Estimated by a model fitted to DFT

| crystal | method | remark | work of separation [J/m²] |
|---|---|---|---|
| hexagonal Zr5Si3(0001) on a cubic PrH2(111) substrate | surrogate r2SCAN+rVV10 | - | 2.01 |
| P-3m1 TiSe2(0001) on Immm V3B4(001) | surrogate r2SCAN+rVV10 | - | 2.26 |
| Fm-3m Al(100) on P21/c Ba3As14(010) | surrogate r2SCAN+rVV10 | this method failed a lab check: work of separation | 0.62 |
| trigonal Ti2O(01-11) on a cubic Mg2GeO4(110) substrate | surrogate r2SCAN+rVV10 | this method failed a lab check: work of separation | 2.58 |